Estimates for ideal, clean interfaces

PdCoO2(0001) [R-3m] on an YCuS2(100) [Pnma] substrate was studied in surrogate r²SCAN+rVV10 (remark: this method failed a lab check: work of separation), where its work per unit area to separate the interface into two free surfaces equals 2.26 J m-2.

Within surrogate r²SCAN+rVV10, CaTi2O4(010) [Cmcm] on a ScAlN2(100) [Pmc2_1] [wurtzite (11-20)] substrate (remark: this method failed a lab check: work of separation) is found to have a work per unit area to separate the interface into two free surfaces of 2.52 J m-2.

BaMoO3(100) [Pm-3m] on an AgInTe2(001) [I-42d] substrate was studied in surrogate r²SCAN+rVV10 (remark: this method failed a lab check: work of separation), where its work per unit area to separate the interface into two free surfaces equals 0.91 J m-2.

rutile-type RuO2(101) with a Cu(111) overlayer was studied in surrogate r²SCAN+rVV10 (remark: this method has passed no lab check, and failed one on pairs that react), where its reversible work per unit area to separate the interface into two free surfaces equals 1.95 J m-2.

Fm-3m LaSe(100) on Fm-3m SrSe(100) was studied in surrogate r²SCAN+rVV10 (remark: this method failed a lab check: work of separation), where its work per unit area to separate the interface into two free surfaces equals 1.19 J m-2.

Within surrogate r²SCAN+rVV10, Fm-3m Ir2P(100) on I-42d ZnGeAs2(100) (remark: this method failed a lab check: work of separation) is found to have a work per unit area to separate the interface into two free surfaces of 3.42 J m-2.

Pt(111) [Fm-3m] on a WC(10-11) [P-6m2] substrate was studied in surrogate r²SCAN+rVV10, where its work per unit area to separate the interface into two free surfaces equals 4.84 J m-2.

Within surrogate r²SCAN+rVV10, Ti3Al(10-10) [P6_3/mmc] on a GdSb(100) [Fm-3m] substrate is found to have a work per unit area to separate the interface into two free surfaces of 2.62 J m-2.